Estimated by a model fitted to DFT

{"formula": "InGaZnO4", "sg": "P2/m", "case": "Al on In's site next to Mg on Zn's site, an ordered alloy", "xc": "ML-estimated HSE06", "binding energy E_b (isolated defects minus complex) for Fermi energy at the conduction band edge [eV]": 0.02}